# Values estimated by a neural network (not calculations)

According to ML-DFT-r2SCAN, the (11-22) surface plane of Lu2Co3Ru (P63/mmc, no. 194) has an electron work function of 3.57 eV.
At the ML-DFT-HSE06 level, CoPtTaO6 (P42nm, no. 102) shows a predicted electronic band gap of 2.56 eV.
According to ML-r2SCAN+rVV10, monolayer PtS2 on TaN(110) has an ideal work of separation (unrelaxed) of 4.00 J/m2.
At the ML-r2SCAN+rVV10 level, a-Bi0.51Nb0.4Ta0.09O1.99 (remark: a learned potential made the glass) shows an energy of formation from the elements of -2.25 eV per atom.
According to ML-r2SCAN with HSE06 band edges, ZrRu2 deposited on AlGaSb2 (001) (remark: this method failed a lab check) has a ΦBn of 0.46 eV.
At the ML-DFT-r2SCAN level, paired Ge-on-Zn and Zn-on-Ge antisites in zinc germanate (Zn2GeO4) (I-42d, no. 122) (charge: 0) shows an antisite pair formation energy (nearby sites) of 2.17 eV.
At the ML-r2SCAN and r2SCAN+rVV10 level, UTiPCl14 (I41/amd, no. 141) shows an optical dielectric constant of 3.29.
According to an ML model of a dielectric-dependent hybrid + SOC, the LaAl0.5In0.5O3/KTa0.5Sb0.5O3 interface, strained to CaHfO3 (001) (remark: this method failed a lab check) has a conduction band offset of KTa0.5Sb0.5O3 with respect to LaAl0.5In0.5O3 of -1.68 eV.
According to ML-HSE06 on a learned potential's paths, hafnium interstitial migration in CoHf2O5 (P63/mmc, no. 194) (ion charge: 3, path: the easiest) has an E_mig of 1.90 eV.
According to ML-DFT-r2SCAN, W deposited on diamond (110) has an interface energy of 4.28 J/m2.
According to an ML model of a dielectric-dependent hybrid + SOC, the KNbO3/PbTiO3 interface, strained to LaGaO3 (001) (remark: this method failed a lab check) has a valence band offset of KNbO3 with respect to PbTiO3 of -1.18 eV.
According to ML-DFT-r2SCAN, ScRe2 deposited on AlGaN2 (000-1) has an interface energy of 0.08 J/m2.
At the ML-DFT-r2SCAN level, a-Nb0.7Ba0.3O2.05 (remark: a learned potential made the glass) shows a static dielectric constant of 17.9.
According to ML-DFT-r2SCAN, the (102) surface plane of Zn4SbS2I (I-42m, no. 121) has a surface energy γ of 0.34 J/m2.
At the ML-DFT-r2SCAN level, potassium scandium diphosphate (KScP2O7) (I4/mmm, no. 139) shows an ε∞ (r2SCAN) of 2.72.
According to ML-r2SCAN+rVV10, a-Al0.62Ti0.31La0.07O1.66 (remark: a learned potential made the glass) has an E-modulus of 138 GPa.
At the ML-DFT-r2SCAN level, the (10-17) surface plane of NaWN2 (R-3m, no. 166) shows an electron work function of 2.49 eV.
According to ML-DFT-r2SCAN, the (103) surface plane of Ti5VIr6 (Immm, no. 71) has a r²SCAN ΔE_ads(S) of -2.98 eV.
According to ML-DFT-r2SCAN, the (10-10) surface plane of NaNbS3 (R-3, no. 148) has an ionization energy of 6.15 eV.
According to ML-DFT-r2SCAN, CoGa4Al (I4/mcm, no. 140) has a room-temperature resistivity of 83 μΩ·cm.
At the ML-r2SCAN and r2SCAN+rVV10 level, LiBiSe (Pca21, no. 29) shows a static dielectric constant of 24.6.
According to ML-DFT-r2SCAN, a neutral Mg vacancy in Hf5MgPb3 (P63/mcm) (Mg-rich) has a formation enthalpy of 1.00 eV.
At the ML-r2SCAN+rVV10 level, a-Sn0.32Zn0.3Zr0.19Al0.19O1.6 (remark: a learned potential made the glass) shows an energy of formation from the elements of -2.38 eV per atom.
According to ML-DFT-r2SCAN, crystalline Pt3W on amorphous Al2O3 with 4.5 O/nm² between them (remark: a learned potential made the glass) has a work of separation W_sep without relaxation of 2.08 J/m2.